Estimates, from a fitted model

ML-estimated Debye temperature [K]:
SrPtHf 187
CsAs2Rh2 220
TiCd0.0591B1.9109 1107
FeTe2I 160
Re3P0.21Ge6.79 (Cmcm) 413
Hf0.4Pt0.6NbTi 295
EuPtPb5 131
Pb0.9Sn0.1Se0.93Te0.07 177
Bi1.95Mg0.05Rh3.5S2 201
Ce0.91Co3.76Ge0.24Sb11.97 290
FeAs3 407
CaPd2Sb2 204
Ce2Pt17N3 (R-3m) 230
Rb3P11 (Pbcn) 191
Cu(MnS)2 293
Sr2MnCd2Sb2S2 196
EuPt2Si2 232
SrZn0.4Be1.6P2 454
TaOsSi 298
BrCl 128
Mn6LuFe6 404
Ba0.92Sn1.7Ni4Sb10.3 253
Nb4Pt0.14SiAs0.3Sb1.7 331
YbPd4Ir 258